# Estimates from a network trained on simulations for real and hypothetical materials (not calculations)

La₃AgPS₇ (space group P6₃), Hᵢ defect, in the growth environment that most promotes this defect | ML-r²SCAN with HSE06 band edges (remark: further charges may be stable) | formation energy at the VBM for charge state -1: 3.0 eV